Learned estimates of DFT results (not simulated directly):

Q: What does ML-r2SCAN + spin-orbit coupling give for Na3NdBr6 [R-3, No. 148]?
A: The spin splitting of the valence band is 0.00 meV.

Task: estimate the ML-r2SCAN + spin-orbit coupling result for CaPuBr6 [P-31c, No. 163].
Answer: spin splitting of the valence band 0.00 meV

Task: estimate the ML-r2SCAN + spin-orbit coupling result for Rb6Ti2O7 [P21/c, No. 14].
Answer: spin splitting of the valence band 0.00 meV

Task: estimate the ML-r2SCAN + spin-orbit coupling result for KCO2N5 [Pc, No. 7].
Answer: spin splitting of the valence band 0.01 meV

Q: What does ML-r2SCAN + spin-orbit coupling give for ZnTiO3 [R-3c, No. 167]?
A: The spin splitting of the valence band is 0.00 meV.

Task: estimate the ML-r2SCAN + spin-orbit coupling result for LiMgSb [F-43m, No. 216].
Answer: spin splitting of the valence band 0.05 meV

Q: What does ML-r2SCAN + spin-orbit coupling give for FrRbAgBi [P21/m, No. 11]?
A: The spin splitting of the valence band is 0.00 meV.

Q: What does ML-r2SCAN + spin-orbit coupling give for Ba2SbO2SBr [P21/m, No. 11]?
A: The spin splitting of the valence band is 0.00 meV.